Estimated by a model fitted to DFT

- P-3m1 Co2AlSi2(0001) on I4/mmm TiAl3(101): surrogate r2SCAN+rVV10 interfacial work of separation 3.07 J m-2
- Fm-3m HfB12(111) on R-3m Ti5Al2C3(0001): surrogate r2SCAN+rVV10 interfacial work of separation 8.2 J m-2
- MgB₂ (10-11) [P6/mmm]/ZrAl₃ (101) [I4/mmm]: surrogate r2SCAN+rVV10 interfacial work of separation 2.59 J m-2
- Tl (0001) in contact with MoSi-terminated A15-type Mo₃Si (001): surrogate r2SCAN+rVV10 (remark: this method has passed no lab check, and failed one on pairs that react) interfacial work of separation 1.64 J m-2